Machine-learning estimates

When La$_2$Ni$_2$Fe [No. 71] is calculated with ML-r2SCAN+rVV10, the density is 7.66 g/cm3.

When Ge$_2$Br$_3$Cl [No. 164] (calculated at 300 K) is calculated with ML-r²SCAN, the 100 × κ$_C$/(κ$_P$ + κ$_C$) is 22.1.

We ran ML-r²SCAN on Ag$_4$Ni$_2$GaP [No. 187] and found that its inverse volume compressibility is 119 GPa.

We ran ML-r2SCAN+rVV10 on Rb2AsS2 [Ibam] and found that its c-axis hole effective mass is 1.76 m_0.

When Cs$_4$OsO$_6$ [No. 167] is calculated with ML-r2SCAN shifted to the HSE06 gap, the direct absorption coefficient at 589 nm is 0.0 per μm.

When EuMnSbF [No. 129] is calculated with ML-r2SCAN shifted to the HSE06 gap, the real part of the refractive index at 589 nm with the electric field perpendicular to c is 3.22.

We ran ML-r²SCAN on BaLaHf$_4$TaW [No. 47] and found that its density is 10.7 g/cm3.

We ran ML-PBEsol on KPbRhNbO$_6$ [No. 70] and found that its Young's modulus of elasticity is 150 GPa.

We ran ML-HSE06 on Li8GeS6 [Pna21] and found that its net spin moment is 0.000 μ_B/atom.

We ran ML-r²SCAN on SrCu$_3$Ge$_2$ [No. 12] and found that its intensity reflection coefficient at 650 nm is 55.1 %.

When Ti$_2$RuNi$_4$Sb$_4$ [No. 8] (calculated at 300 K) is calculated with ML-r²SCAN, the anharmonic phonon linewidth as a percentage of phonon frequency (weighted by heat capacity) is 0.70.

We ran ML-r2SCAN+rVV10 on Cs3S2Se4 [Pnma] and found that its electron effective mass along [001] is 4.5 m_0.